Estimates, from a fitted model

yeah triclinic Sm2Cl3N (P-1, triclinic) has an ML-estimated volume per atom of 23.5 Å³
A: BaErTlSe3 has an ML-estimated band-gap energy of 2.28 eV.
The ML-estimated bulk modulus exhibited by In5Ga4 is 44 GPa.
In addition, the ML-estimated index n of Hg3SbBr6 is 2.4.
For the model, Na3Zn0.02Sb0.98 gets an ML-estimated energy gap of 1.27 eV.
The ML-estimated enthalpy of formation shown by Nd2S2O is -2.9 eV/atom.
Regarding Mn3Si7, its ML-estimated bulk modulus is 160 GPa.
Assume the ML-estimated Debye temperature of Ga17O15 is 340 K.